# Neural-network predictions

[ML-r2SCAN] Mo(Sb) alloy at 850 K: free energy of solute segregation to grain boundaries = -1.09 eV
[ML-r2SCAN] Fe in Cu at 500 K: free energy of solute segregation to grain boundaries = -0.15 eV
[ML-r2SCAN] Al(N) alloy at 850 K: free energy of solute segregation to grain boundaries = -0.32 eV
[ML-r2SCAN] Al(Zn) alloy at 500 K: free energy of solute segregation to grain boundaries = -0.16 eV
[ML-r2SCAN] Mo(Br) alloy at 700 K: free energy of solute segregation to grain boundaries = -1.73 eV
[ML-r2SCAN] Au(B) alloy at 750 K: free energy of solute segregation to grain boundaries = -0.22 eV
[ML-r2SCAN] Ni(C) alloy at 800 K: free energy of solute segregation to grain boundaries = -0.80 eV
[ML-r2SCAN] Cu(Te) alloy at 700 K: free energy of solute segregation to grain boundaries = -0.93 eV